Approximate values from a learned model for real and hypothetical materials (not first-principles results).

| Crystal | Theory | Remark | Electron barrier [eV] |
|---|---|---|---|
| YIr/c-BN(001) Schottky contact | ML-r2SCAN with HSE06 band edges | this method failed a lab check | 3.59 |
| HfGa₃/AlGaN₂(0001) Schottky contact | ML-r2SCAN with HSE06 band edges | this method failed a lab check | 1.34 |
| VPt₃/AlAs(001) Schottky contact | ML-r2SCAN with HSE06 band edges | this method failed a lab check | 0.97 |
| Sc₃RuC₄/InGaAs₂(001) Schottky contact | ML-r2SCAN with HSE06 band edges | this method failed a lab check | -0.31 |
| Ru2Si on InAlP2(001) | ML-r2SCAN with HSE06 band edges | this method failed a lab check | 1.10 |
| HfOs/SiGe(110) Schottky contact | ML-r2SCAN with HSE06 band edges | this method failed a lab check | 0.52 |
| Mg₂Er/6H-SiC(0001) Schottky contact | ML-r2SCAN with HSE06 band edges | this method failed a lab check; 4f levels left out | 0.98 |
| AuCu/Cd₂SeTe(110) Schottky contact | ML-r2SCAN with HSE06 band edges | this method failed a lab check | 0.05 |
| CaPb₃/Ge(001) Schottky contact | ML-r2SCAN with HSE06 band edges | this method failed a lab check | 0.33 |
| Zr₃Cu₄Si₂/diamond(110) Schottky contact | ML-r2SCAN with HSE06 band edges | this method failed a lab check | 4.28 |
| Pd3P on 6H-SiC(0001) | ML-r2SCAN with HSE06 band edges | this method failed a lab check | 1.25 |
| PdSn₄/InP(001) Schottky contact | ML-r2SCAN with HSE06 band edges | this method failed a lab check | 0.38 |
| ErAs/Si(111) Schottky contact, with Al segregated at the interface | ML-r2SCAN with HSE06 band edges | this method failed a lab check; 4f levels left out | 0.50 |
| NbN/GaN(0001) Schottky contact | ML-r2SCAN with HSE06 band edges | this method failed a lab check | 0.96 |
| Rh2Ge on Si(001), with segregated Te | ML-r2SCAN with HSE06 band edges | this method failed a lab check | 0.47 |
| Mg/O-terminated diamond(111) Schottky contact | ML-r2SCAN with HSE06 band edges | this method failed a lab check | 4.25 |
| Zr₂Co/BeTe(001) Schottky contact | ML-r2SCAN with HSE06 band edges | this method failed a lab check | 1.63 |
| TiRu/ZnS(001) Schottky contact | ML-r2SCAN with HSE06 band edges | this method failed a lab check | 0.97 |
| W2B on AlGaSb2(001) | ML-r2SCAN with HSE06 band edges | this method failed a lab check | 0.47 |
| WB on Si(001), with segregated Sn | ML-r2SCAN with HSE06 band edges | this method failed a lab check | 0.54 |
| VAu₂/Ga₂AsP(001) Schottky contact | ML-r2SCAN with HSE06 band edges | this method failed a lab check | 1.16 |
| IrSn₂/AlN(0001̄) Schottky contact | ML-r2SCAN with HSE06 band edges | this method failed a lab check | 3.21 |
| TiSb₂/F-terminated diamond(110) Schottky contact | ML-r2SCAN with HSE06 band edges | this method failed a lab check | 0.86 |
| ZrN/Ge(001) Schottky contact | ML-r2SCAN with HSE06 band edges | this method failed a lab check | 0.67 |